Neural-network predictions for possibly hypothetical materials (not first-principles results).

A neutral Cr vacancy in Mg2Cr2S5 in Pmc21 (Cr-rich) was studied in ML-DFT-r2SCAN, where its E_form equals 4.93 eV.
Within ML-r2SCAN+rVV10, V_Ga^0 in Ga4GeSb2Te in I-42m (Ga-rich conditions) is found to have an E_form of 2.02 eV.
V_As^0 in TiAs2O7 in C2/c (As-rich conditions) was studied in ML-DFT-r2SCAN, where its E_form equals 8.29 eV.
Within ML-DFT-r2SCAN, V_Ba^0 in AlMgBa in I4/mmm (Ba-rich conditions) is found to have an E_form of 1.97 eV.
V_F^0 in InCrF6 in I4/mmm (F-rich conditions) was studied in ML-r2SCAN+U, where its E_form equals 4.85 eV.
Within ML-DFT-r2SCAN, V_Ni^0 in Pd3Ni2B3 in P4/mmm (Ni-rich conditions) is found to have an E_form of 1.47 eV.
Within ML-r2SCANh, a neutral Te vacancy in Li7BiTe2 in Ibam (Te-rich) is found to have an E_form of 4.30 eV.
V_O^0 in WNaO3 in P63/mmc (O-rich conditions) was studied in ML-DFT-r2SCAN, where its E_form equals 5.28 eV.
Within ML-DFT-r2SCAN, V_P^0 in LaRb3P2S8 in P21 (P-rich conditions) is found to have an E_form of 2.96 eV.
Within ML-DFT-r2SCAN, a neutral N vacancy in NiC2N4H2 in Pnnm (N-rich) is found to have an E_form of 2.05 eV.
V_N^0 in Al2Ca3N4 in Pnna (N-rich conditions) was studied in ML-DFT-r2SCAN, where its E_form equals 4.51 eV.
Within ML-r2SCAN+rVV10, V_Li^0 in SnLi4Ge2Se8 in Immm (Li-rich conditions) is found to have an E_form of 3.00 eV.
Within ML-DFT-r2SCAN, V_O^0 in IrMgBi2O6 in P21/c (O-rich conditions) is found to have an E_form of 2.92 eV.
Within ML-DFT-r2SCAN, Va_O^0 in MoVFeO7 in P-1 (O-rich conditions) is found to have an E_form of 3.27 eV.
Va_Fe^0 in AlVFe2 in I4mm (Fe-rich conditions) was studied in ML-DFT-r2SCAN, where its E_form equals 1.64 eV.
Within ML-DFT-r2SCAN, V_O^0 in Ti17GaO36 in Cmmm (O-rich conditions) is found to have an E_form of -0.16 eV.
Within ML-DFT-r2SCAN, a neutral Pt vacancy in Cr5Pt3 in I4/mcm (Pt-rich) is found to have an E_form of 2.31 eV.
V_Al^0 in AlZr3Ge2 in P-3m1 (Al-rich conditions) was studied in ML-DFT-r2SCAN, where its E_form equals 1.40 eV.
A neutral Cr vacancy in NbCrAs in Pnma (Cr-rich) was studied in ML-DFT-r2SCAN, where its E_form equals 0.24 eV.
V_La^0 in ZnLa3N in R-3c (La-rich conditions) was studied in ML-DFT-r2SCAN, where its E_form equals 2.07 eV.
Within ML-DFT-r2SCAN, V_Fe^0 in Fe5IrW2TiSi3 in I-4m2 (Fe-rich conditions) is found to have an E_form of 0.68 eV.
V_Ir^0 in Ir21Zr2Ge6 in Fm-3m (Ir-rich conditions) was studied in ML-DFT-r2SCAN, where its E_form equals 0.24 eV.
A neutral N vacancy in HfCa3N4 in R-3m (N-rich) was studied in ML-DFT-r2SCAN, where its E_form equals -0.52 eV.
Within ML-DFT-r2SCAN, V_Se^0 in Cd2Ca3Sb2Se2 in Pnnm (Se-rich conditions) is found to have an E_form of 4.68 eV.